Values estimated by a neural network (not simulated directly).

Compound	Functional	Remark	Modulus of elasticity [GPa]
non-crystalline La-Ta-Hf-Y-O (cation ratio La:Ta:Hf:Y = 40:28:18:14)	ML-r²SCAN+rVV10	a learned potential made the glass	98
non-crystalline Sn-Zr-Zn-Ca-O (cation ratio Sn:Zr:Zn:Ca = 75:12:7:6)	ML-r²SCAN+rVV10	a learned potential made the glass	124
non-crystalline (Zr0.79Te0.21)O2	ML-r²SCAN+rVV10	a learned potential made the glass	107
non-crystalline Si-La-Zr-O (cation ratio Si:La:Zr = 66:20:14)	ML-r²SCAN+rVV10	a learned potential made the glass	73
amorphous tungsten-aluminum-hafnium-boron (49 at.% W, 24 at.% Al, 10 at.% Hf and 17 at.% B)	ML-r2SCAN meta-GGA	a learned potential made the glass; the modulus is about 15% above a fully relaxed glass's	200
non-crystalline (Si0.71Ti0.29)O2	ML-r²SCAN+rVV10	a learned potential made the glass	63
amorphous In66Si20Mg14 oxide	ML-r²SCAN+rVV10	a learned potential made the glass	102
non-crystalline Si26.8Zr9.2B2.3O34.6N27.2	ML-r²SCAN+rVV10	a learned potential made the glass	130
amorphous La67Si33 oxide	ML-r²SCAN+rVV10	a learned potential made the glass	78
non-crystalline W/Zr-doped In2O3 (12 cation % W and 5 cation % Zr)	ML-r²SCAN+rVV10	a learned potential made the glass	99
non-crystalline Al-Ta-O (cation ratio Al:Ta = 70:30)	ML-r²SCAN+rVV10	a learned potential made the glass	133
amorphous tantalum-hafnium-gallium (46 at.% Ta, 46 at.% Hf and 8 at.% Ga)	ML-r2SCAN meta-GGA	a learned potential made the glass; the modulus is about 15% above a fully relaxed glass's	109
amorphous In79As21 oxide	ML-r²SCAN+rVV10	a learned potential made the glass	98
non-crystalline La-Ti-O (cation ratio La:Ti = 52:48)	ML-r²SCAN+rVV10	a learned potential made the glass	93
amorphous iron-molybdenum-tungsten-boron (56 at.% Fe, 18 at.% Mo, 8 at.% W and 18 at.% B)	ML-r2SCAN meta-GGA	a learned potential made the glass; the modulus is about 15% above a fully relaxed glass's	178
non-crystalline Hf32Lu4.8O47.4N15.8	ML-r²SCAN+rVV10	a learned potential made the glass	155
amorphous cobalt-zirconium-iron (80 at.% Co, 15 at.% Zr and 5 at.% Fe)	ML-r2SCAN meta-GGA	a learned potential made the glass; the modulus is about 15% above a fully relaxed glass's	142
non-crystalline aluminum-silicon-hydrogen (49 at.% Al, 18 at.% Si and 33 at.% H, 2.700 g/cc)	ML-r²SCAN+rVV10	a learned potential made the glass	141
non-crystalline Ta-In-Sn-Zn-O (cation ratio Ta:In:Sn:Zn = 31:31:20:18)	ML-r²SCAN+rVV10	a learned potential made the glass	107
non-crystalline Zn-Ga-W-O (cation ratio Zn:Ga:W = 59:28:13)	ML-r²SCAN+rVV10	a learned potential made the glass	81
amorphous Ge49Sb18Si33	ML-r²SCAN+rVV10	a learned potential made the glass	76
non-crystalline La/Zr-doped TeO2 (13 cation % La and 4 cation % Zr)	ML-r²SCAN+rVV10	a learned potential made the glass	45.6
amorphous Si66Al15Mo12B7 oxynitride with 41% N	ML-r²SCAN+rVV10	a learned potential made the glass	136
non-crystalline Ta-Te-Bi-Ti-O (cation ratio Ta:Te:Bi:Ti = 67:15:11:7)	ML-r²SCAN+rVV10	a learned potential made the glass	79
non-crystalline Si-doped B2O3 (23 cation % Si)	ML-r²SCAN+rVV10	a learned potential made the glass	31.6
amorphous cobalt-tantalum-silicon-phosphorus (74 at.% Co, 8 at.% Ta, 5 at.% Si and 13 at.% P)	ML-r2SCAN meta-GGA	a learned potential made the glass; the modulus is about 15% above a fully relaxed glass's	172
non-crystalline yttrium-iron-hydrogen (38 at.% Y, 32 at.% Fe and 30 at.% H, 2.172 g/cc)	ML-r²SCAN+rVV10	a learned potential made the glass	71
amorphous Ta54In33B13 oxide	ML-r²SCAN+rVV10	a learned potential made the glass	92
amorphous La45Y32Al23 oxynitride with 50% N	ML-r²SCAN+rVV10	a learned potential made the glass	88
amorphous Hf57La26Zr17 oxide	ML-r²SCAN+rVV10	a learned potential made the glass	122
non-crystalline B0.841C0.08N0.08:H (12 at.% H, 2.598 g/cc)	ML-r²SCAN+rVV10	a learned potential made the glass	421
amorphous Mo56Bi21Ba13Nb10 oxide	ML-r²SCAN+rVV10	a learned potential made the glass	41.5